Surrogate-model predictions

estimated r²SCAN+rVV10 predicts that cubic Mo(100) on top of cubic SrS(100) (remark: this method failed a lab check: work of separation) has a work of separation of 1.25 J/m2. estimated r²SCAN+rVV10 predicts that Cu3Au(111)/Y-terminated YB2(0001) (remark: this method has passed no lab check, and failed one on pairs that react) has a work of separation of 2.93 J/m2. estimated r²SCAN+rVV10 predicts that hexagonal NbSi2(0001) on top of orthorhombic TiB(210) has a work of separation of 4.5 J/m2. estimated r²SCAN+rVV10 predicts that cubic ThTe(100) on top of cubic Ag(100) has a work of separation of 2.53 J/m2. estimated r²SCAN+rVV10 predicts that hexagonal MoTe2(0001) on top of orthorhombic InS(010) has a work of separation of 0.29 J/m2. estimated r²SCAN+rVV10 gives hexagonal Er(0001) on top of orthorhombic BaAg2(011) a work of separation of 1.61 J/m2. estimated r²SCAN+rVV10 gives cubic TbMg(100) on top of tetragonal PbBrF(001) (remark: this method failed a lab check: work of separation) a work of separation of 2 J/m2. estimated r²SCAN+rVV10 gives hexagonal Ti3Al(0001) on top of tetragonal AgGaS2(103) (remark: this method failed a lab check: work of separation) a work of separation of 2.78 J/m2. estimated r²SCAN+rVV10 gives cubic Al(111) on top of cubic HoRh(100) a work of separation of 4.04 J/m2. estimated r²SCAN+rVV10 predicts that Fm-3m TaC(100) on Pa-3 ZnSe2(100) (remark: this method failed a lab check: work of separation) has a work of separation of 0.98 J/m2. estimated r²SCAN+rVV10 predicts that cubic LaSn3(100) on top of cubic RuAl(110) has a work of separation of 2.82 J/m2. estimated r²SCAN+rVV10 predicts that tetragonal Bi2O2Se(101) on top of rhombohedral MgAl2Se4(0001) has a work of separation of 0.27 J/m2. estimated r²SCAN+rVV10 gives P63/mcm Y5Ge3(0001) on P4/mmm FePt(001) a work of separation of 3.66 J/m2. estimated r²SCAN+rVV10 predicts that Mg(0001)/BeO(11−20) (remark: this method failed a lab check: a work of adhesion's change between two substrates) has a work of separation of 0.29 J/m2. estimated r²SCAN+rVV10 gives cubic La2Sn2O7(100) on top of orthorhombic CdP2(100) a work of separation of 1.78 J/m2. estimated r²SCAN+rVV10 gives cubic ZrRh3(110) on top of tetragonal CuInSe2(110) (remark: this method failed a lab check: work of separation) a work of separation of 2.57 J/m2. estimated r²SCAN+rVV10 gives monoclinic Ir4Si5(001) on top of monoclinic Ca3WO6(001) (remark: this method failed a lab check: work of separation) a work of separation of 1.98 J/m2. estimated r²SCAN+rVV10 predicts that R3m NiS(11-20) on Fd-3m TiW(110) [bcc (110)] has a work of separation of 3.59 J/m2. estimated r²SCAN+rVV10 gives tetragonal TaP(001) on top of tetragonal Ti4O5(100) a work of separation of 3.53 J/m2. estimated r²SCAN+rVV10 predicts that I4/mcm Zr2Ni(211) on Fm-3m Al(110) has a work of separation of 3.51 J/m2. estimated r²SCAN+rVV10 gives hexagonal CuS(0001) on top of hexagonal TaS2(0001) a work of separation of 0.91 J/m2. estimated r²SCAN+rVV10 predicts that hexagonal Tl(10-10) on top of cubic Rh(100) has a work of separation of 2.87 J/m2. estimated r²SCAN+rVV10 gives tetragonal Ba2SnO4(001) on top of tetragonal CuAlTe2(001) a work of separation of 0.46 J/m2. estimated r²SCAN+rVV10 predicts that hexagonal MnAs(10-10) on top of cubic Si(100) (remark: this method failed a lab check: work of separation) has a work of separation of 1.92 J/m2.